ML estimates for real and hypothetical materials (not calculations).

ML-DFT-r2SCAN predicts that the (321) surface of LaCa2Sc4 [Immm] has a WF of 2.98 eV.
ML-DFT-HSE06 gives a-Ga₀.₁Sb₀.₁₈Te₀.₇₂ (remark: a learned potential made the glass) a predicted Eg excluding tail states of 1.20 eV.
ML-DFT-r2SCAN gives tetragonal V₂Mn [No. 139] an average linear thermal expansivity at T = 300 K of 8.0 ppm/K.
ML-DFT-r2SCAN predicts that one cadmium and one lithium atom with their lattice sites swapped in tetragonal Li₂CdTiO₄ [No. 91] (charge: 0) has an E_f (close antisite pair) of 0.26 eV.